Machine-learning estimates, not calculations

With ML-estimated HSE06, we obtain for Na on Ga's site next to Y on Ga's site in zinc-blende GaAs (F-43m) a binding energy (positive if they attract) (between neutral defects) of 0.15 eV.
Calculations on the In(Zr)–Se(O) pair in monoclinic zirconia with estimated HSE06 yield a binding energy (positive if they attract) (In_Zr(+1) + Se_O(+4) → In_Zr–Se_O(+5)) of 1.41 eV.
With ML-HSE06, we obtain for the S(O)–Si(Al) pair in theta-alumina a binding energy (positive if they attract) (Fermi level at mid-gap) of 0.21 eV.
Calculations on Ba on Ga's site next to Sc on Ga's site in wurtzite GaN (P63mc) with ML-HSE06 yield a binding energy (positive if they attract) (Ba_Ga(-1) + Sc_Ga(0) → Ba_Ga–Sc_Ga(-1)) of 0.08 eV.
Calculations on the Sn(In)–Zr(In) pair in InGaZnO4 (IGZO) (P2/m) (ordered alloy phase) with ML-predicted HSE06 yield a binding energy (positive if they attract) (between neutral defects) of -0.27 eV.
With ML-HSE06, we obtain for Mg on C's site next to interstitial Cu in 4H-SiC (P63mc) a binding energy (positive if they attract) (Mg_C(+1) + Cu_i(+1) → Mg_C–Cu_i(+2)) of 0.72 eV.
Calculations on the Li(i)–O(i) pair in monoclinic hafnium oxide (P21/c) with surrogate HSE06 yield a binding energy (positive if they attract) (Li_i(+1) + O_i(-2) → Li_i–O_i(-1)) of 0.98 eV.
Calculations on the Al(Si)–Nb(Si) pair in quartz (silica) (P3221) with surrogate HSE06 yield a binding energy (positive if they attract) (Al_Si(-1) + Nb_Si(-1) → Al_Si–Nb_Si(-2)) of -0.83 eV.
Calculations on the Fe(Ga)–Se(O) pair in β-gallium oxide with estimated HSE06 yield a binding energy (positive if they attract) (Fe_Ga(0) + Se_O(+2) → Fe_Ga–Se_O(+2)) of 0.19 eV.
With ML-predicted HSE06, we obtain for the As(N)–P(N) pair in AlN (aluminum nitride) a binding energy (positive if they attract) (As_N(+1) + P_N(0) → As_N–P_N(+1)) of 0.55 eV.
With surrogate HSE06, we obtain for C on O's site next to Fe on Hf's site in HfSiO4 (I41/amd) a binding energy (positive if they attract) (C_O(-2) + Fe_Hf(-2) → C_O–Fe_Hf(-4)) of -1.37 eV.
With ML-HSE06, we obtain for the Li(Zn)–Lu(Zn) pair in ZnO (zinc oxide) a binding energy (positive if they attract) (between neutral defects) of 3 eV.
With ML-HSE06, we obtain for the Bi(Ge)–C(i) pair in Ge (germanium) a binding energy (positive if they attract) (Bi_Ge(+1) + C_i(-1) + e⁻ → Bi_Ge–C_i(-1)) of 0.73 eV.
Calculations on the Ba(W)–Be(W) pair in 2H-tungsten disulfide (P63/mmc) with ML-HSE06 yield a binding energy (positive if they attract) (Ba_W(0) + Be_W(-1) → Ba_W–Be_W(-1)) of 2.08 eV.
Calculations on the F(O)–Se(O) pair in wurtzite beryllium oxide (P63mc) with ML-predicted HSE06 yield a binding energy (positive if they attract) (F_O(+1) + Se_O(+2) → F_O–Se_O(+3)) of -0.93 eV.
With estimated HSE06, we obtain for the complex formed by the H interstitial and the vanadium interstitial in Si (silicon) a binding energy (positive if they attract) (H_i(-1) + vanadium_i(+1) → H_i–vanadium_i(0)) of 1.86 eV.